Estimated by a model fitted to DFT

| formula | functional | remark | result |
|---|---|---|---|
| P63/mmc Ta2AlC(0001) on Fm-3m NiSi2(110) | surrogate r²SCAN+rVV10 | - | work per unit area to separate the interface into two free surfaces 4.3 J/m² |
| trigonal TiS2(0001) covered by cubic Cu(100) | surrogate r²SCAN+rVV10 | this method failed a lab check: work of separation | work per unit area to separate the interface into two free surfaces 1.6 J/m² |
| orthorhombic Bi2MoO6(100) covered by hexagonal Hf3Al3C5(0001) | surrogate r²SCAN+rVV10 | this method failed a lab check: work of separation | work per unit area to separate the interface into two free surfaces 2.6 J/m² |
| cubic YPt2(111) covered by cubic K(110) | surrogate r²SCAN+rVV10 | - | work per unit area to separate the interface into two free surfaces 1.3 J/m² |
| cubic CsCl(110) covered by tetragonal CuGaSe2(101) | surrogate r²SCAN+rVV10 | - | work per unit area to separate the interface into two free surfaces 0.3 J/m² |
| cubic TmNiSb(110) covered by tetragonal RuO2(100) | surrogate r²SCAN+rVV10 | this method failed a lab check: work of separation | work per unit area to separate the interface into two free surfaces 2.9 J/m² |
| I4/mmm MoSi2(001) on P63/mmc MoSe2(0001) | surrogate r²SCAN+rVV10 | this method failed a lab check: work of separation | work per unit area to separate the interface into two free surfaces 0.6 J/m² |
| tetragonal Ba2ZrO4(001) covered by cubic NbN(100) | surrogate r²SCAN+rVV10 | this method failed a lab check: work of separation | work per unit area to separate the interface into two free surfaces 0.7 J/m² |
| trigonal Ta2N(10-10) covered by tetragonal Nb5Ge3(110) | surrogate r²SCAN+rVV10 | - | work per unit area to separate the interface into two free surfaces 4.4 J/m² |
| cubic HfIr3(111) covered by cubic PrMg(111) | surrogate r²SCAN+rVV10 | - | work per unit area to separate the interface into two free surfaces 3.7 J/m² |
| C2/m Hf2Te(100) on Fddd Sc2S3(001) | surrogate r²SCAN+rVV10 | this method failed a lab check: work of separation | work per unit area to separate the interface into two free surfaces 1.1 J/m² |
| Cd(0001)/TaSi2(0001) stack | surrogate r²SCAN+rVV10 | this method has passed no lab check, and failed one on pairs that react | reversible work per unit area to separate the interface into two free surfaces 1.9 J/m² |
| hexagonal Ru(10-10) covered by hexagonal Ta2AlC(0001) | surrogate r²SCAN+rVV10 | - | work per unit area to separate the interface into two free surfaces 6.4 J/m² |
| monoclinic SnNb2O6(100) covered by cubic TiIr3(100) | surrogate r²SCAN+rVV10 | this method failed a lab check: work of separation | work per unit area to separate the interface into two free surfaces 1.4 J/m² |
| orthorhombic TlF3(101) covered by trigonal SnSe2(0001) | surrogate r²SCAN+rVV10 | - | work per unit area to separate the interface into two free surfaces 0.4 J/m² |
| cubic Ni(111) covered by cubic CoAl(111) | surrogate r²SCAN+rVV10 | - | work per unit area to separate the interface into two free surfaces 4.2 J/m² |
| F-43m SiC(110) on P2/c InNbO4(110) | surrogate r²SCAN+rVV10 | - | work per unit area to separate the interface into two free surfaces 2.3 J/m² |
| cubic NiO(100) covered by rhombohedral KLaS2(10-14) | surrogate r²SCAN+rVV10 | - | work per unit area to separate the interface into two free surfaces 0.8 J/m² |
| cubic LaMg2(111) covered by cubic TaN(100) | surrogate r²SCAN+rVV10 | - | work per unit area to separate the interface into two free surfaces 2.1 J/m² |
| orthorhombic RuAs2(010) covered by orthorhombic BiInO3(010) | surrogate r²SCAN+rVV10 | - | work per unit area to separate the interface into two free surfaces 1.1 J/m² |
| cubic CsAu(100) covered by cubic RbI(100) | surrogate r²SCAN+rVV10 | - | work per unit area to separate the interface into two free surfaces 0.2 J/m² |
| P63/mmc AgCoO2(10-10) on R-3m CuAlO2(01-12) | surrogate r²SCAN+rVV10 | - | work per unit area to separate the interface into two free surfaces 1.5 J/m² |
| cubic Sc3InN(110) covered by orthorhombic PtGe2(101) | surrogate r²SCAN+rVV10 | - | work per unit area to separate the interface into two free surfaces 2.6 J/m² |
| P63/mmc Cr2AlC(0001) on P3121 GaPO4(0001) | surrogate r²SCAN+rVV10 | this method failed a lab check: work of separation | work per unit area to separate the interface into two free surfaces 2.4 J/m² |